Surrogate-model predictions

* Ag2O(100) with an AuZn(110) overlayer: ML-r2SCAN+rVV10 (remark: this method failed a lab check: work of separation) work of separation 2.1 J/m²
* InOF(011) with an AuI(001) overlayer: ML-r2SCAN+rVV10 work of separation 0.3 J/m²
* NiSi(210)/Co(0001) interface: ML-r2SCAN+rVV10 (remark: this method has passed no lab check, and failed one on pairs that react) work of separation 3.5 J/m²
* P4/mmm MnIr(112) on P63mc ZnO(11-20): ML-r2SCAN+rVV10 (remark: this method failed a lab check: work of separation) work of separation 2.1 J/m²
* Ti2GaN(0001) with a Nb3Pt(110) overlayer: ML-r2SCAN+rVV10 work of separation 4.9 J/m²
* orthorhombic CsPbBr3(010) with a TiAl3(112) overlayer: ML-r2SCAN+rVV10 (remark: this method failed a lab check: work of separation) work of separation 0.8 J/m²
* AlB2-type YSi2(10-10) with a Sc5Ge3(10-10) overlayer: ML-r2SCAN+rVV10 work of separation 2.5 J/m²
* Tb(0001) with a HfMo2(111) overlayer: ML-r2SCAN+rVV10 work of separation 3.9 J/m²